# A fitted model's guesses for real and hypothetical materials (not calculations)

ML-r2SCAN+rVV10 on a learned potential's paths gives indium vacancy hopping in In2CaCs4As4 (space group Pccm) (ion charge: 3, path: the easiest) a diffusion barrier of 1.01 eV.

ML-r2SCAN on a learned potential's paths gives iron vacancy hopping in Ga2Fe21B6 (space group Fm-3m) (path: the easiest) a diffusion barrier of 1.15 eV.

ML-HSE06 on a learned potential's paths gives Sr migration by the vacancy mechanism in SrMgO2 (space group Cmcm) (charge: 2, path: the easiest) a diffusion barrier of 1.54 eV.

ML-r2SCAN on a learned potential's paths gives Ba migration by the interstitial mechanism in Ba2Nb6O15(TeO3)2 (space group C2/m) (charge: 2, path: the easiest) a diffusion barrier of 3.93 eV.

ML-r2SCAN on a learned potential's paths predicts that copper vacancy hopping in Nb3Fe2CuO12 (space group P-1) (ion charge: 1, path: the easiest) has a diffusion barrier of 1.67 eV.

ML-r2SCAN on a learned potential's paths gives sodium vacancy hopping in CdNa2GeS4 (space group Pmn21) (ion charge: 1, path: the easiest) a diffusion barrier of 0.41 eV.

ML-r2SCAN+rVV10 on a learned potential's paths predicts that S_i migration in cadmium sulfide (space group F-43m) (path: the easiest) has a diffusion barrier of 0.42 eV.

ML-r2SCAN on a learned potential's paths predicts that yttrium vacancy hopping in YAsGe (space group P63/mmc) (path: the easiest) has a diffusion barrier of 1.81 eV.

ML-HSE06 on a learned potential's paths predicts that oxygen vacancy hopping in CuAu2O4 (space group I4/mmm) (ion charge: -2, path: the easiest) has a diffusion barrier of 1.28 eV.

ML-HSE06 on a learned potential's paths gives Te migration by the vacancy mechanism in CsAgHfTe3 (space group P21/m) (charge: -2, path: the easiest) a diffusion barrier of 1.08 eV.

ML-r2SCAN on a learned potential's paths predicts that Li migration by the interstitial mechanism in LiMn4Pt3 (space group Pmmm) (path: the easiest) has a diffusion barrier of 0.33 eV.

ML-r2SCAN on a learned potential's paths predicts that interstitial vanadium diffusion in IrV3 (space group Pm-3n) (path: the easiest) has a diffusion barrier of 0.36 eV.

ML-r2SCAN on a learned potential's paths predicts that O migration by the interstitial mechanism in Sn3O (space group R-3c) (path: the easiest) has a diffusion barrier of 0.68 eV.

ML-r2SCAN+rVV10 on a learned potential's paths predicts that tellurium vacancy hopping in YTe2 (space group R3m) (path: the easiest) has a diffusion barrier of 0.66 eV.

ML-r2SCAN on a learned potential's paths gives oxygen vacancy hopping in NiLaO3 (space group Pnma) (path: the easiest) a diffusion barrier of 0.85 eV.

ML-r2SCAN+rVV10 on a learned potential's paths gives S_i migration in Sr2S3 (space group Pnma) (path: the easiest) a diffusion barrier of 0.64 eV.

ML-r2SCAN on a learned potential's paths predicts that O migration by the vacancy mechanism in SrLaBiO4 (space group I4/mmm) (charge: -2, path: the easiest) has a diffusion barrier of 0.59 eV.

ML-r2SCAN on a learned potential's paths predicts that chromium vacancy hopping in SnCr (space group P63/mmc) (path: the easiest) has a diffusion barrier of 1.14 eV.

ML-HSE06 on a learned potential's paths gives Si_i migration in Ga2Si2O7 (space group C2/m) (ion charge: 2, path: the easiest) a diffusion barrier of 1.38 eV.

ML-r2SCAN on a learned potential's paths gives gallium vacancy hopping in GaFeLa2O6 (space group P21/c) (ion charge: 2, path: the easiest) a diffusion barrier of 2.66 eV.

ML-r2SCAN on a learned potential's paths predicts that gadolinium vacancy hopping in scheelite gadolinium niobate (ion charge: 3, path: the easiest) has a diffusion barrier of 3.10 eV.

ML-r2SCAN on a learned potential's paths gives Ca migration by the interstitial mechanism in Ca6AuIn2 (space group P42/mnm) (path: the easiest) a diffusion barrier of 0.12 eV.

ML-HSE06 on a learned potential's paths gives hydrogen vacancy hopping in C12H17BrO2 (space group Aem2) (ion charge: 1, path: the easiest) a diffusion barrier of 0.58 eV.

ML-r2SCAN on a learned potential's paths gives Ca migration by the interstitial mechanism in LiCaP (space group P4/nmm) (charge: 3, path: the easiest) a diffusion barrier of 0.55 eV.